monoclinic Os<sub>2</sub>CuCa<sub>2</sub> [C2/m] by ML-r2SCAN => bare intraband plasma frequency ħω_p 3.42 eV
tetragonal Cs<sub>7</sub>O<sub>2</sub>Cl<sub>3</sub> [I4/mmm] by ML-r2SCAN + spin-orbit coupling => VB spin-splitting coefficient α 0.0000 eV Å